Estimates, from a fitted model

Columns: ML-estimated relative permittivity; ML-estimated band gap [eV]; ML-estimated incompressibility [GPa]
CaZrNb2O8: 26, 4.28, 146
LiNbCdO4 (P4322): 15, 3.83, 108
F: 2.8, 6.13, 4.01
Pt3TiO8: 16, 1.77, 246
Y2W5O18: 10, 3.82, 66
ScTa0.02Nb0.98O4: 24, 4.77, 191
Sr5Ta2.93Nb1.07O15: 34, 4.15, 128
Ba2Ga0.95Fe0.05NbCe0.016O6.032: 30, 2.85, 161
CsLaF4: 9, 9.31, 44.0
S0.9O0.1: 5.6, 2.67, 9.5
Ba2TbTaO6: 36, 4.36, 153
Hg4Te5H12S3O18: 11, 3.16, 25.0
Tl2PHS4: 19, 2.68, 19.6
Ba4ErB5O13: 10, 5.96, 78
SrAs2(LiO2)4 (P-1): 9, 5.43, 65
B2SO2: 3.6, 5.19, 13.5
NdTiPO6 (Pnma): 19, 3.58, 118
LiCoSbO4 (Pnma): 11, 2.85, 123
Li6Sn2TeSe6: 9, 1.78, 27.5
Cs18Cd3SeO14: 11, 2.68, 26.6
Ca2CuGe2O7: 11, 3.21, 90
Zn0.9Cu0.1F2: 6.9, 5.23, 96
KSb2I3O13: 10, 3.76, 32.0
Nd2Ti2CuPdO9: 25, 1.74, 140
GeBi2Se2Br6: 19, 1.76, 21.0
BaZrTi2Si3O13: 15, 3.53, 105
Ba2Sb0.1Nb0.9InLa0.036O6.05 (Fm-3m): 30, 3.65, 147
InGa0.4La0.6Se2: 25, 1.29, 36.1
Ca5Cu3I2O7: 11, 1.64, 66
Hf0.92Y0.08O1.943: 23, 5.85, 194
CaAg2Sb2O7: 13, 2.55, 128
HfMgO3: 16, 6.42, 172